compound	space group	system	functional	remark	result
Ag24Bi7CS32	Cm	(100) surface	ML-r2SCAN	-	surface energy 0.27 J/m²
Mo(110) on N-terminated TaN(11−21) (ε-TaN structure)	-	-	ML-r2SCAN+rVV10	this method failed a lab check	work of separation 3.92 J/m²
KGaAs₄	Pnma	(121) face	ML-r2SCAN	-	surface energy 0.52 J/m²
Y2MnAgIn4	Amm2	-	ML-r2SCAN	-	predicted band gap 0.00 eV